Surrogate-model predictions

Crystal & Functional & Remark & Result \\
\hline
cubic LuPd (100) on top of orthorhombic perovskite BaTiO3 (010) & ML-predicted r2SCAN+rVV10 & this method failed a lab check: work of separation & work of interfacial separation 2.69 J m-2 \\
hexagonal YCu5 (0001) on top of tetragonal NbPd3 (112) & ML-predicted r2SCAN+rVV10 & - & work of interfacial separation 3.95 J m-2 \\
C49 ZrSi2 (010) on top of cubic Ir (111) & ML-predicted r2SCAN+rVV10 & - & work of interfacial separation 5.21 J m-2 \\
α-Ga (111) on top of orthorhombic Nb2C (011) & ML-predicted r2SCAN+rVV10 & - & work of interfacial separation 2.82 J m-2 \\
NaCl-type ThP (100) on top of B2 HoHg (100) & ML-predicted r2SCAN+rVV10 & - & work of interfacial separation 2.02 J m-2 \\
Im-3m Cs(111) on Fm-3m HfB12(111) & ML-predicted r2SCAN+rVV10 & - & work of interfacial separation 1.18 J m-2 \\
zircon-type HfSiO4 (100) on top of trigonal La2O3 (0001) & ML-predicted r2SCAN+rVV10 & - & work of interfacial separation 2.04 J m-2 \\
AlB2-type ThNi2 (0001) on top of monoclinic Y2SiO5 (10-1) & ML-predicted r2SCAN+rVV10 & this method failed a lab check: work of separation & work of interfacial separation 1.14 J m-2 \\
tetragonal VNi3 (101) on top of trigonal CaIr2P2 (10-10) & ML-predicted r2SCAN+rVV10 & this method failed a lab check: work of separation & work of interfacial separation 3.41 J m-2 \\
orthorhombic CrB (010) on top of hexagonal MoP (10-10) & ML-predicted r2SCAN+rVV10 & - & work of interfacial separation 4.29 J m-2 \\
Fm-3m ScSb(100) on I-42m Cu2CdGeTe4(110) & ML-predicted r2SCAN+rVV10 & this method failed a lab check: work of separation & work of interfacial separation 0.66 J m-2 \\
rhombohedral ZnPtF6 (01-12) on top of tetragonal Sr3SiO5 (110) & ML-predicted r2SCAN+rVV10 & - & work of interfacial separation 1.31 J m-2 \\
hexagonal SrAg5 (10-10) on top of hexagonal La10Si8O3 (10-10) & ML-predicted r2SCAN+rVV10 & - & work of interfacial separation 1.8 J m-2 \\
hexagonal ScB2 (11-20) on top of hexagonal Tc (0001) & ML-predicted r2SCAN+rVV10 & - & work of interfacial separation 4.73 J m-2 \\
orthorhombic CoB (210) on top of tetragonal Cu2CdGeSe4 (001) & ML-predicted r2SCAN+rVV10 & this method failed a lab check: work of separation & work of interfacial separation 1.36 J m-2 \\
β-SiB3 (100) on top of cubic GeTe (110) & ML-predicted r2SCAN+rVV10 & - & work of interfacial separation 2.11 J m-2 \\
face-centered cubic Rh (110) on top of monoclinic Zn2V2O7 (110) & ML-predicted r2SCAN+rVV10 & this method failed a lab check: work of separation & work of interfacial separation 1.53 J m-2 \\
Nb (110) in contact with MoSi-terminated Mo3Si (001) (A15 type) & ML-predicted r2SCAN+rVV10 & this method has passed no lab check, and failed one on pairs that react & work of separation (WoS) 4.51 J m-2 \\
γ-Ni (100) on top of CsCl-type HoRh (110) & ML-predicted r2SCAN+rVV10 & - & work of interfacial separation 3.6 J m-2 \\
ζ-Fe2N-type W2C (111) on top of orthorhombic Ba2ZnSb2 (010) & ML-predicted r2SCAN+rVV10 & this method failed a lab check: work of separation & work of interfacial separation 1.67 J m-2 \\
cubic ZnSe2 (100) on top of tetragonal SrS2 (001) & ML-predicted r2SCAN+rVV10 & - & work of interfacial separation 0.59 J m-2 \\
cubic SiC2N4 (110) on top of orthorhombic Ca3GeO (121) & ML-predicted r2SCAN+rVV10 & - & work of interfacial separation 1.31 J m-2 \\
Fm-3m LiI(100) on P63/mmc BN(0001) & ML-predicted r2SCAN+rVV10 & - & work of interfacial separation 0.25 J m-2 \\
P4/mmm PdHg(101) on Pnma Mg2SiO4(100) & ML-predicted r2SCAN+rVV10 & this method failed a lab check: work of separation & work of interfacial separation 0.89 J m-2 \\